Surrogate-model predictions for possibly hypothetical materials.

1. alpha-W, dilute Cu solute: ML-r2SCAN solution energy referenced to the solute's elemental chemical potential 1.63 eV
2. Zn(0001) on B-type pentoxide-type Ta2O5(100): ML-r2SCAN+rVV10 (remark: this method failed a lab check) work of separation 0.50 J/m2
3. monolayer GaSe contacted by Nb(110): ML-r2SCAN+rVV10 with HSE06 band edges (remark: this method failed a lab check) electron injection barrier 1.47 eV
4. KZnMoF6 in Imma, No. 74: ML-r2SCAN+U and HSE06 ε(0) 7.7
5. ScF3(100) [Pm-3m] grown on TaBO4(100) [I4_1/amd]: ML-r2SCAN+rVV10 with HSE06 band edges Ev(film) - Ev(substrate) -2.48 eV
6. amorphous Ge20S63Si17: ML-r2SCAN+D3 (remark: a learned potential made the glass) formation energy per atom -0.44 eV/atom
7. KPd5P3 in Pnma, No. 62: ML-r2SCAN E_f -0.55 eV/atom
8. Zr6NbN7 in R-3, No. 148: ML-r2SCAN ωp 6.42 eV
9. RbBe2Cu3Ge2O8 in P21: ML-r2SCANh electronic contribution to the dielectric constant 3.40
10. Pt(100) [Fm-3m] on Ba2Bi2O5(011) [P2_1/c]: ML-r2SCAN+rVV10 with HSE06 band edges (remark: this method failed a lab check) electron injection barrier 1.35 eV
11. AlCrS3 in P3m1, No. 156, v_{Al}: ML-DD-RSH-CAM (remark: further charges may be stable) ε(+/0) − Ev 0.59 eV
12. CaMg6Ga6 in Immm, No. 71, (112) facet: ML-r2SCAN electron work function 3.74 eV
13. SrZnGa2S5 in P2_1, No. 4: ML-r2SCAN+rVV10 isotope-pure κph at T = 300 K, averaged over directions (BTE, r2SCAN) 1.70 W/m-K
14. LaSi on top of F-terminated diamond(100): ML-r2SCAN with HSE06 band edges (remark: this method failed a lab check) electron injection barrier 0.25 eV
15. Ta5Be12Bi28 in P3m1, No. 156, (01-12) facet: ML-BEEF-vdW, on RPBE's structures BEEF-vdW-computed energy of adsorption for CH3 0.48 eV
16. amorphous H32N26O12Si30 (mass density 2.318 g cm⁻³): ML-r2SCAN+rVV10 (remark: a learned potential made the glass) Young's modulus of elasticity 90 GPa
17. La3YGe2 in Immm, No. 71, v_{Y} migration, path: the easiest: ML-r2SCAN on a learned potential's paths migration energy 1.01 eV
18. BaP2 in Pc, Nb on P's site, in the growth that favours it most: ML-r2SCAN+rVV10 with HSE06 band edges (remark: further charges may be stable) E_form (EF at midgap) 3.52 eV
19. monolayer BiOBr on Td-MoTe2: ML-r2SCAN+rVV10 with HSE06 band edges (remark: this method failed a lab check) electron injection barrier -0.11 eV
20. CeCr(BO3)2 in R-3, No. 148: ML-r2SCAN+U shear elastic modulus 61 GPa
21. Ra2Mg3F10 in C2/m, Ra on Mg's site: ML-r2SCAN with HSE06 band edges (remark: further charges may be stable) ε(+/0) − Ev 2.30 eV
22. ordered AlAs0.5P0.5 in P-4m2, No. 115, v_{P}: ML-r2SCAN with HSE06 band edges (remark: further charges may be stable) ε(+/0) − Ev 1.47 eV
23. K2Sc2AlAgO8 in Amm2: ML-r2SCAN, quasi-harmonic to first order average linear CTE at 300 K (r2SCAN) 10.3 ×10⁻⁶ K⁻¹
24. BaCa2Mg2Si3O11 in P-3m1, No. 164: ML-r2SCAN+rVV10 incompressibility 127 GPa
25. BaSn0.5Ge0.5O3/KTa0.75Nb0.25O3 heterostructure, pseudomorphic on SrTiO3(001): an ML model of a dielectric-dependent hybrid+SOC (remark: this method failed a lab check) Ec(second layer) - Ec(first layer) 1.33 eV
26. Bi(0001) on BaO(001) (rock salt structure): ML-r2SCAN+rVV10 (remark: this method failed a lab check) work of separation 0.40 J/m2
27. Ba4CuAsS3 in P6_3/mmc, No. 194, K_{Ba}, in the growth environment that most promotes this defect: ML-r2SCAN+rVV10 with HSE06 band edges (remark: further charges may be stable) E_form (EF at midgap) 0.03 eV
28. Y2Cu3Zn2 in C2/m, No. 12, (010) facet: ML-r2SCAN electron work function 3.73 eV
29. C9H13Ga in P1, No. 1: ML-r2SCAN+rVV10 estimated band gap Eg 3.85 eV
30. TaCoB2 in Pnma, No. 62, (110) facet: ML-r2SCAN γ_surf 3.14 J/m2
31. Na2Pt(SO4)2·4H2O in P2_1/c, No. 14: ML-r2SCAN+U estimated band gap Eg 3.31 eV
32. RbErO2(0001) [R-3m] grown on Bi2Te3(0001) [R-3m]: ML-r2SCAN+rVV10 with HSE06 band edges (remark: 4f levels left out) Ev(film) - Ev(substrate) 0.38 eV